A fitted model's guesses for materials that may not exist (not calculations).

With ML-HSE06+SOC, we obtain for a GaSb/In0.0625Al0.75Ga0.1875Sb heterostructure grown on InP(001) (remark: this method failed a lab check) a VBM of the first layer relative to the second layer of 0.32 eV.
Calculations on BaAgAs (#109) with ML-r²SCAN yield a formation enthalpy of -0.89 eV atom⁻¹.
With ML-r²SCAN, we obtain for Cs3AlO3 (#14) a total (electronic + ionic) dielectric constant of 11.0.
With ML-r2SCAN with HSE06 band edges, we obtain for PtGe2 on a ZnO (10-10) substrate (remark: this method failed a lab check) a Φ_Bn of 0.07 eV.
Calculations on Ce2ReP2 (#62) with ML-r²SCAN yield an estimated band gap of 0.00 eV.
Calculations on R-3m NaRhO2(10-14) on F-43m InAs(110) with ML-r2SCAN+rVV10 with HSE06 band edges yield a VBM of the film relative to the substrate of -0.46 eV.
Calculations on In at the Cd position in stannite Ag2CdSnS4 with ML-DD-RSH-CAM (remark: further charges may be stable) yield an E(+/0) - E_VBM of 1.66 eV.
With ML-r²SCAN, we obtain for the (121) surface plane of Y3Fe4B4 (#71) a WF of 3.40 eV.